Surrogate-model predictions

RhF3 (01-12) with a Ru (10-11) overlayer
functional: ML-r²SCAN+rVV10
remark: this method failed a lab check: work of separation
work of separation: 2.01 J/m²

CuBSe2 (110) with a NbAs (001) overlayer
functional: ML-r²SCAN+rVV10
remark: this method failed a lab check: work of separation
work of separation: 2.52 J/m²

CaF2 (110) with a Ti3AlN (100) overlayer
functional: ML-r²SCAN+rVV10
remark: this method failed a lab check: work of separation
work of separation: 0.81 J/m²

PbTe (110) with a Pt (100) overlayer
functional: ML-r²SCAN+rVV10
remark: this method failed a lab check: work of separation
work of separation: 2.17 J/m²